Surrogate-model predictions

[ML-r²SCAN+rVV10] LuPd (100) deposited on ZrSi₂ (001): work per unit area to separate the interface into two free surfaces = 3.01 J/m^2
[ML-r²SCAN+rVV10] TaGe₂ (0001) deposited on MgMoN₂ (0001) (remark: this method failed a lab check: work of separation): work per unit area to separate the interface into two free surfaces = 2.04 J/m^2
[ML-r²SCAN+rVV10] Cu₃Au (110) deposited on MgSiN₂ (010) (remark: this method failed a lab check: work of separation): work per unit area to separate the interface into two free surfaces = 1.58 J/m^2
[ML-r²SCAN+rVV10] F-43m YNiSb(100) on F-43m InAs(100): work per unit area to separate the interface into two free surfaces = 2.19 J/m^2
[ML-r²SCAN+rVV10] NbIr₃ (110) deposited on CaTiO₃ (010) (remark: this method failed a lab check: work of separation): work per unit area to separate the interface into two free surfaces = 2.25 J/m^2
[ML-r²SCAN+rVV10] CuAu (110) deposited on Ta₂Te₃ (201̄): work per unit area to separate the interface into two free surfaces = 1 J/m^2
[ML-r²SCAN+rVV10] Ba₂PbO₄ (001) deposited on TcP₃ (100): work per unit area to separate the interface into two free surfaces = 0.54 J/m^2
[ML-r²SCAN+rVV10] AgInS₂ (110) deposited on cubic GeTe (100): work per unit area to separate the interface into two free surfaces = 0.61 J/m^2
[ML-r²SCAN+rVV10] I4/mcm Nb5Si3(100) on Pnma HfSi(210): work per unit area to separate the interface into two free surfaces = 3.77 J/m^2
[ML-r²SCAN+rVV10] TaAs₂ (101̄) deposited on TaNi₂ (001): work per unit area to separate the interface into two free surfaces = 2.89 J/m^2
[ML-r²SCAN+rVV10] Fe (110) deposited on Rb₂PtS₂ (011) (remark: this method failed a lab check: work of separation): work per unit area to separate the interface into two free surfaces = 0.46 J/m^2
[ML-r²SCAN+rVV10] Pt₂Si (101) deposited on Bi₂O₂Se (101) (remark: this method failed a lab check: work of separation): work per unit area to separate the interface into two free surfaces = 0.92 J/m^2
[ML-r²SCAN+rVV10] WSe₂ (0001) deposited on Ba₂MgWO₆ (100): work per unit area to separate the interface into two free surfaces = 0.49 J/m^2
[ML-r²SCAN+rVV10] Fm-3m NaCl(110) on P-4m2 AlGaAs2(100) [zincblende (110)]: work per unit area to separate the interface into two free surfaces = 0.87 J/m^2
[ML-r²SCAN+rVV10] P63/mmc Ti2AlC(0001) on P4/mbm Hf3Ge2(111): work per unit area to separate the interface into two free surfaces = 3.58 J/m^2
[ML-r²SCAN+rVV10] Y₂C (0001) deposited on CoSn₂ (101): work per unit area to separate the interface into two free surfaces = 2.48 J/m^2
[ML-r²SCAN+rVV10] Cu (001)–Zr-ended CaZrO₃ (010) (orthorhombic perovskite type) interface (remark: this method failed a lab check: a work of adhesion's change between two substrates): reversible work per unit area to separate the interface into two free surfaces = 1.28 J/m^2
[ML-r²SCAN+rVV10] YbPd (110) deposited on Ni (110): work per unit area to separate the interface into two free surfaces = 3.27 J/m^2
[ML-r²SCAN+rVV10] TaN (112̄0) [P6̄m2] deposited on ferroelectric orthorhombic ZrO₂ (210) (remark: this method failed a lab check: work of separation): work per unit area to separate the interface into two free surfaces = 2.33 J/m^2
[ML-r²SCAN+rVV10] TiO₂ (100) [P4₂/mnm] deposited on ZnO (101̄0): work per unit area to separate the interface into two free surfaces = 0.84 J/m^2
[ML-r²SCAN+rVV10] Co₂Al₉ (001) deposited on LiI (110) (remark: this method failed a lab check: work of separation): work per unit area to separate the interface into two free surfaces = 0.51 J/m^2
[ML-r²SCAN+rVV10] BaNb₄O₆ (001) deposited on TiC (100): work per unit area to separate the interface into two free surfaces = 2.81 J/m^2
[ML-r²SCAN+rVV10] Cs₂PtC₂ (101̄0) deposited on LaTaO₄ (001): work per unit area to separate the interface into two free surfaces = 0.7 J/m^2
[ML-r²SCAN+rVV10] I-42d ZnSnAs2(110) on Fm-3m Li2Se(110): work per unit area to separate the interface into two free surfaces = 1 J/m^2